Estimates for ideal, clean interfaces

Formula	Method	Remark	Work of separation [J/m²]
Na4OI2(001) [I4/mmm] with a RbLaSe2(10-14) [R-3m] overlayer	surrogate r2SCAN+rVV10	-	0.4
P63/mmc Cr2AlC(0001) on Pm-3m Ti3InN(100)	surrogate r2SCAN+rVV10	-	4.4
Pm-3m MgPd(111) on P6/mmm NdGa2(0001)	surrogate r2SCAN+rVV10	-	3.3
I4/mcm Ir3Si(110) on Pm-3m HoMg(110)	surrogate r2SCAN+rVV10	-	4.5
Im-3m Ta(110) on Pmmn RuB2(110)	surrogate r2SCAN+rVV10	-	5.4
thorium(100) [Fm-3m] with a nickel subsulfide (10-11) [R32] overlayer	surrogate r2SCAN+rVV10	-	3
Fd-3m HfMo2(100) on Pnma LaBO3(100)	surrogate r2SCAN+rVV10	this method failed a lab check: work of separation	1.7
copper germanium selenide (010) [Cc] with a dirhodium phosphide (110) [Fm-3m] overlayer	surrogate r2SCAN+rVV10	this method failed a lab check: work of separation	1.9
lanthanum copper oxyselenide (100) [P4/nmm] with a copper indium diselenide (110) [I-42d] overlayer	surrogate r2SCAN+rVV10	-	0.6
Hf3Si2(100) [P4/mbm] with a ditantalum nitride (11-2-1) [P-31m] overlayer	surrogate r2SCAN+rVV10	-	3.5
lithium cyanamide (101) [I4/mmm] with a Ti3Se4(10-10) [P63/m] overlayer	surrogate r2SCAN+rVV10	this method failed a lab check: work of separation	1
chromium dioxide (110) [P42/mnm] with a LaZn5(11-21) [P6/mmm] overlayer	surrogate r2SCAN+rVV10	-	2.3
zinc metatitanate (0001) [R-3] with a carbon(0001) [P63/mmc] overlayer	surrogate r2SCAN+rVV10	this method failed a lab check: work of separation	0.4
cobalt monosilicide (100) [P213] with a molybdenum(110) [Im-3m] overlayer	surrogate r2SCAN+rVV10	-	4.4
magnesium fluoride (101) [P42/mnm] with a niobium nitride (10-10) [P-6m2] overlayer	surrogate r2SCAN+rVV10	this method failed a lab check: work of separation	0.9
P63mc AlN(0001)B on P42/nmc ZrO2(101)	surrogate r2SCAN+rVV10	-	1.9